Learned estimates of DFT results for known or invented materials (not first-principles results)

LiTlTcF6 [P-31c]; ML-r²SCAN; heat of formation -2.6 eV atom⁻¹
Mo71Ni9B20 amorphous alloy; ML-r²SCAN (remark: a learned potential made the glass); formation energy per atom 0.1 eV atom⁻¹
ordered ZnTe0.5Se0.5 [I-42d], N-on-Te substitution; ML-r2SCAN+rVV10 with HSE06 band edges (remark: further charges may be stable); acceptor ionization energy (0/−1) 0.0 eV
W2NaSbO8(111) [P1]; ML-r2SCAN+U; surface formation energy 0.4 J/m2
Na2LiSnS4 [I-42m], (102) surface; ML-r2SCAN+rVV10; IP 5.1 eV
Pt3Bi/a-HfO2 interface; ML-r²SCAN (remark: a learned potential made the glass; this method failed a lab check); metal gate effective work function 4.6 eV
BaMn2Al6GaGe3 [P4/mmm]; ML-r²SCAN; shear modulus G 51 GPa
bilayer Ta2Se3; ML-r2SCAN+rVV10 (remark: this method failed a lab check); interfacial work of separation 0.36 J/m2
LaTaP8(10-10) [P-31c]; ML-r²SCAN; work function 4.6 eV
NbZrGe4F3 [C2/m]; ML-r²SCAN; ω_p 2.5 eV
Ti2ONi(110) [P4/mmm]; ML-r²SCAN; surface formation energy 1.6 J/m2
ordered Rh3Ge0.5Si0.5(111) [P4/mmm]; ML-r²SCAN; work function 4.7 eV